{"formula": "Li4Ca3Zr2N6", "sg": "C2/m", "case": "(010) slab", "xc": "ML-r2SCAN meta-GGA", "valence band maximum below the vacuum level [eV]": 3.06}
{"formula": "MgSe", "sg": "R3m", "case": "(11-20) slab", "xc": "ML-r2SCAN meta-GGA", "valence band maximum below the vacuum level [eV]": 6.53}
{"formula": "Rb3SbF6", "sg": "P2_1/c", "case": "(311) slab", "xc": "ML-r²SCAN+rVV10", "valence band maximum below the vacuum level [eV]": 5.31}
{"formula": "TaBi3O7", "sg": "P-1", "case": "(001) slab", "xc": "ML-r²SCAN+rVV10", "valence band maximum below the vacuum level [eV]": 5.58}
{"formula": "PbUCl6", "sg": "P-31c", "case": "(20-21) slab", "xc": "ML-r²SCAN+U+rVV10", "valence band maximum below the vacuum level [eV]": 6.60}
{"formula": "SrH(OH)", "sg": "P4/nmm", "case": "(112) slab", "xc": "ML-r2SCAN meta-GGA", "valence band maximum below the vacuum level [eV]": 4.61}
{"formula": "Gd2O2S", "sg": "P-3m1", "case": "(20-21) surface", "xc": "ML-r2SCAN meta-GGA", "valence band maximum below the vacuum level [eV]": 5.39}
{"formula": "Cs2AuCl5", "sg": "I4mm", "case": "(102) surface", "xc": "ML-r²SCAN+rVV10", "valence band maximum below the vacuum level [eV]": 6.50}
{"formula": "GaAsO3", "sg": "P-31m", "case": "(0001) slab", "xc": "ML-r²SCAN+U", "valence band maximum below the vacuum level [eV]": 6.24}
{"formula": "ZnO", "sg": "P6_3mc", "case": "(10-10) slab", "xc": "ML-r²SCAN+U", "valence band maximum below the vacuum level [eV]": 5.83}
{"formula": "Pb3Al2O6", "sg": "I4/mmm", "case": "(001) surface", "xc": "ML-r2SCAN meta-GGA", "valence band maximum below the vacuum level [eV]": 4.32}
{"formula": "NaLuSe2", "sg": "R-3m", "case": "(10-14) slab", "xc": "ML-r2SCAN meta-GGA", "valence band maximum below the vacuum level [eV]": 5.25}
{"formula": "Cd2ZnSe3", "sg": "Imm2", "case": "(010) slab", "xc": "ML-r2SCAN meta-GGA", "valence band maximum below the vacuum level [eV]": 5.99}
{"formula": "LiBa6YTe4S6", "sg": "P-3", "case": "(10-10) slab", "xc": "ML-r²SCAN+rVV10", "valence band maximum below the vacuum level [eV]": 3.74}
{"formula": "Na2In2Te3", "sg": "C2/m", "case": "(101) slab", "xc": "ML-r²SCAN+rVV10", "valence band maximum below the vacuum level [eV]": 4.67}
{"formula": "AgAlSiS4", "sg": "I-4", "case": "(100) slab", "xc": "ML-r2SCAN meta-GGA", "valence band maximum below the vacuum level [eV]": 6.53}